Estimates from a network trained on simulations

[ML-HSE06+SOC] AlₓGa₁₋ₓSb (x = 0.125)/ZnₓMg₁₋ₓTe (x = 0.8125) heterostructure on a (110) Zn₀.₇₅Mg₀.₂₅Te substrate (remark: this method failed a lab check): CBM of Zn₀.₈₁₂₅Mg₀.₁₈₇₅Te relative to Al₀.₁₂₅Ga₀.₈₇₅Sb = 0.6 eV
[ML-r2SCAN+rVV10] a-Al-Hf-Zr-O (cation ratio Al:Hf:Zr = 66:19:15) (remark: a learned potential made the glass): formation energy per atom = -3.4 eV atom⁻¹
[ML-HSE06 on a learned potential's paths] CsThSe₂F (P2₁/m), Cs diffusion via vacancies, ion charge: 1, path: the easiest: migration energy = 0.6 eV
[ML-r2SCAN meta-GGA] LuAlWO6 (I-4c2), (100) surface: ionization energy = 7.5 eV
[ML-r2SCAN+rVV10] amorphous Ti50Y32Mg18 oxide (remark: a learned potential made the glass): modulus of elasticity = 121 GPa
[ML-r2SCAN meta-GGA] Ru3Cr on amorphous SiO2 (remark: a learned potential made the glass): work of separation with slabs frozen at the interface geometry = 1.0 J m-2
[ML-r2SCAN meta-GGA] CaSn₂O₆(012) (P2₁/c): ionization energy = 6.3 eV
[ML-r2SCAN meta-GGA] MoRh₂Ir(122) (Ama2): surface energy σ = 2.8 J m-2